A fitted model's guesses for possibly hypothetical materials.

compound, method, φBn [eV]
Pt(001)/rhombohedral perovskite-type LaAlO₃(101̄4), ML-r2SCAN+rVV10 with HSE06 band edges, 2.4